| Formula | Space group | Theory | Remark | Result |
|---|---|---|---|---|
| Ti2AlN/GaN(000-1) Schottky junction | - | ML-r2SCAN with HSE06 band edges | this method failed a lab check | electron injection barrier -0.06 eV |
| CuO3NH4I | P-1, No. 2 | ML-r2SCAN and r2SCAN+rVV10 | - | static k value 6.30 |